Fm-3m Au(111) on Pnnm CrB4(101) by ML-r2SCAN+rVV10 -> shortest interatomic distance across the interface 2.20 angstrom
Th4PtTe4 [P4/mcc] by ML-DFT (r2SCAN) -> reflectance at 650 nm 33.8 %